Neural-network predictions for real and hypothetical materials:

[ML-r2SCAN+rVV10] glassy tantalum silicon oxynitride (Si/(Ta+Si) = 0.09, N/(N+O) = 0.14) (remark: a learned potential made the glass): tensile modulus = 104 GPa
[ML-r2SCAN+rVV10] glassy Te₀.₈₇Si₀.₁₃Ox (remark: a learned potential made the glass): tensile modulus = 47.0 GPa
[ML-r2SCAN+rVV10] glassy Ge₀.₃₅Ti₀.₃₁Zr₀.₁₉Bi₀.₁₅O₁.₉₃ (remark: a learned potential made the glass): tensile modulus = 83 GPa
[ML-r2SCAN] glassy Ir₀.₄₈Mg₀.₃₅N₀.₁₄Si₀.₀₃ (remark: a learned potential made the glass; the modulus is about 15% above a fully relaxed glass's): tensile modulus = 123 GPa
[ML-r2SCAN+rVV10] amorphous Sb15As15Ga5S65 (remark: a learned potential made the glass): tensile modulus = 18.4 GPa
[ML-r2SCAN+rVV10] glassy Te₀.₂₉Sb₀.₂₅Se₀.₂₄Si₀.₂₂ (remark: a learned potential made the glass): tensile modulus = 19.2 GPa
[ML-r2SCAN+rVV10] glassy Ti₀.₄₉Ta₀.₃Al₀.₁₁Zr₀.₁O₂.₁ (remark: a learned potential made the glass): tensile modulus = 113 GPa
[ML-r2SCAN] glassy Mo₀.₅₂B₀.₄Ti₀.₀₈ (remark: a learned potential made the glass; the modulus is about 15% above a fully relaxed glass's): tensile modulus = 260 GPa
[ML-r2SCAN+rVV10] glassy B₀.₅₇Al₀.₄₃ (mass density 2.188 g cm⁻³) (remark: a learned potential made the glass): tensile modulus = 170 GPa
[ML-r2SCAN+rVV10] glassy silicon germanium oxynitride (Ge/(Si+Ge) = 0.1, N/(N+O) = 0.5) (remark: a learned potential made the glass): tensile modulus = 156 GPa
[ML-r2SCAN+rVV10] glassy La₀.₇₁Al₀.₂₉Ox (remark: a learned potential made the glass): tensile modulus = 85 GPa
[ML-r2SCAN+rVV10] glassy Se₀.₆Ga₀.₂₇As₀.₁₃ (remark: a learned potential made the glass): tensile modulus = 26.7 GPa
[ML-r2SCAN+rVV10] amorphous B63N37 oxynitride with 35% N (remark: a learned potential made the glass): tensile modulus = 60 GPa
[ML-r2SCAN+rVV10] glassy Ge₀.₄₁S₀.₂₉Sn₀.₁₆Sb₀.₁₄ (remark: a learned potential made the glass): tensile modulus = 44.6 GPa
[ML-r2SCAN+rVV10] amorphous Hf37Te63 (remark: a learned potential made the glass): tensile modulus = 40.5 GPa
[ML-r2SCAN+rVV10] glassy Ge₀.₄₉Bi₀.₄₈Hf₀.₀₃ (remark: a learned potential made the glass): tensile modulus = 40.9 GPa
[ML-r2SCAN+rVV10] amorphous In39Ta27Hf19Sn15 oxide (remark: a learned potential made the glass): tensile modulus = 115 GPa
[ML-r2SCAN+rVV10] amorphous Ba69Ge28Si3 oxide (remark: a learned potential made the glass): tensile modulus = 44.2 GPa
[ML-r2SCAN+rVV10] amorphous Sb11P9Se80 (remark: a learned potential made the glass): tensile modulus = 14.7 GPa
[ML-r2SCAN+rVV10] glassy Si₀.₅S₀.₂₆Ge₀.₁₅Co₀.₀₉ (remark: a learned potential made the glass): tensile modulus = 76 GPa
[ML-r2SCAN+rVV10] glassy Zr₀.₅₂Ti₀.₃₂Nb₀.₁₆O₂.₀₈ (remark: a learned potential made the glass): tensile modulus = 125 GPa
[ML-r2SCAN+rVV10] glassy B₀.₃Si₀.₂₉Cu₀.₂₇Ga₀.₁₄ (mass density 2.658 g cm⁻³) (remark: a learned potential made the glass): tensile modulus = 160 GPa
[ML-r2SCAN+rVV10] glassy Zr₀.₃₆Si₀.₃₃Hf₀.₃₁Ox (remark: a learned potential made the glass): tensile modulus = 108 GPa
[ML-r2SCAN+rVV10] glassy Ti₀.₅₇Zr₀.₂₆Ta₀.₁₇O₂.₀₈ (remark: a learned potential made the glass): tensile modulus = 121 GPa